Approximate values from a learned model for real and hypothetical materials (not first-principles results):

NbWTa14 [P4/mmm] by ML-r2SCAN -> E_coh (SOC) 7.51 eV per atom
tetragonal ordered BeTe0.5S0.5 [I-42d, #122] by ML-r2SCAN -> maximum phonon gap 120 cm-1
Hf7ZrO16 [P1], Cr on Hf's site by ML-HSE06 (remark: further charges may be stable) -> (0/-1) CTL below the CBM 4.08 eV
BaZn7Te3O17 [P212121] by ML-r2SCAN -> maximum effective transverse piezoelectric coefficient e31,f 0.40 C m⁻²
monoclinic In3Ga3Sb2Se6 [Cc, #9] by ML-r²SCAN+rVV10 -> magnetization M 0.000 μB/atom
hexagonal RaSnGe3O9 [P-6c2, #188] by ML-r2SCAN -> largest shear component of the piezoelectric strain tensor 1.16 pC/N
Pt2SnSi [Pmmn] by ML-r2SCAN -> root-mean-square Fermi velocity 9.3 ×10⁵ m/s
monoclinic YMgScAl3In3 [Cm, #8] by ML-r2SCAN -> spectral reflectance R(λ) at 550 nm 64.3 %